Machine-learning estimates, not calculations

| compound | space group | case | functional | result |
|---|---|---|---|---|
| rhombohedral LaAlO3 | R-3c, no. 167 | vacancy on the Al sublattice paired with a Ga-for-O substitution | ML-predicted hybrid DFT (HSE06) | E_bind (Fermi energy at mid-gap, energy released on pairing) 4.09 eV |
| InGaZnO4 | P2/m, no. 10 | Na interstitial defect paired with a Si-for-O substitution, ordered alloy structure | ML-hybrid DFT (HSE06) | E_bind ((Si_O–Na_i)[5+] formed from Si_O[4+] + Na_i[+], energy released on pairing) -1.2 eV |